Properties predicted by machine learning for materials that may not exist:

| Formula | Symmetry | Method | Remark | Result |
|---|---|---|---|---|
| O$_6$SnSrW | P321 | ML-r2SCAN+U | - | m* of holes parallel to the (001) plane 9.9 mₑ |
| Ga$_{18}$Mo$_5$Ni$_{27}$Sc$_{10}$ | P4/mmm | ML-r2SCAN | - | interband part of Im ε(ω) at a photon energy of 1.5 eV 24.6 |
| Hf$_5$Ir$_4$ | Pnma | ML-r2SCAN | - | c$_v$ at 298 K 0.133 J/g·K |
| Co$_2$PdRh | P4/mmm | ML-r2SCAN | - | intensity reflection coefficient at 633 nm 67.8 % |
| LaSc$_3$Te$_4$ | P2/c | ML-r2SCAN | - | width of the hyperbolic frequency range 0.000 eV |
| Pd (100) [Fm$\bar{3}$m]/LaOF (101) [P4/nmm] | - | ML-r2SCAN+rVV10 with HSE06 band edges | this method failed a lab check | Schottky barrier to the valence band 2.64 eV |
| SrYMnS4 | P-1 | ML-r2SCAN | - | paramagnetic Curie temperature θ$_p$ -202 K |
| GaSb$_3$Sr$_3$ | Cmce | ML-HSE06 | - | estimated direct gap E$_g$,dir with spin-orbit coupling included 0.45 eV |
| AlGeMnTh | Cmcm | ML-r2SCAN | - | largest atomic magnetic moment 3.57 μ_B |
| Cs2Ba2SrO4 | P3m1 | ML-r2SCAN + SOC | - | r2SCAN-calculated gap including spin-orbit effects 2.08 eV |
| CoGe$_2$W | P4/mmm | ML-r2SCAN | - | A^U 0.42 |
| Bi$_2$Br$_2$SeTe | P3m1 | ML-r2SCAN+rVV10 shifted to the HSE06 gap | - | RI at 589 nm (along c) 3.24 |
| CaGa$_2$As$_2$ (11$\bar{2}$0) [R$\bar{3}$m] with a ZrB$_{12}$ (110) [Fm$\bar{3}$m] overlayer | - | ML-r2SCAN+rVV10 | - | interface dipole potential 1.40 eV |
| CoKS$_2$ | R3m | ML-r2SCAN | - | band-gap shift per unit pressure -2 meV/GPa |
| P63/mmc Dy(0001) on P3121 GeO2(10-10) | - | ML-r2SCAN+rVV10 with HSE06 band edges | this method failed a lab check; 4f levels left out | Schottky barrier to the valence band 5.14 eV |
| C$_6$H$_{14}$BrGdN$_{10}$S$_7$ | P$\bar{1}$ | ML-r2SCAN+rVV10 shifted to the HSE06 gap | - | long-wavelength index of refraction 1.91 |
| Pm-3m Ti3AlN(110) on P-42m AgIn5Se8(001) | - | ML-r2SCAN+rVV10 | - | d$_{min}$ (film–substrate) 2.47 angstrom |
| BH$_4$K | Pnma | ML-r2SCAN | - | band-gap shift per unit pressure -39 meV/GPa |
| amorphous Si$_{0.573}$N$_{0.427}$:H (11 at.% H, ρ = 1.839 g/cm³) | - | ML-r2SCAN+rVV10 | a learned potential made the glass | avg. bond length 1.923 angstrom |
| Mn$_3$O$_{16}$P$_4$V | Pm | ML-r2SCAN+U | - | minimum lattice thermal conductivity 1.35 W m-1 K-1 |
| ordered Mg$_{0.2}$Cd$_{0.8}$S | I$\bar{4}$ | ML-r2SCAN | - | c$_v$ at 298 K 0.360 J/g·K |
| Cu$_4$Ga$_2$NTi | P4/mmm | ML-r2SCAN | - | elastic constant C$_{44}$ 66.0 GPa |
| IrPtTi | Pnma | ML-r2SCAN | - | interband part of Im ε(ω) at a photon energy of 1.25 eV 30.1 |
| Rh$_3$S$_2$ | R32 | ML-r2SCAN | - | plasmonic quality factor −ε$_1$/ε$_2$ at 633 nm 0.14 |